| Crystal | Symmetry | System | Method | Isotopically pure lattice thermal conductivity [W/(m K)] |
|---|---|---|---|---|
| MgCd2Se2Te | Cmc2_1, no. 36 | at 300 K | ML-r2SCAN+rVV10 | 3.14 |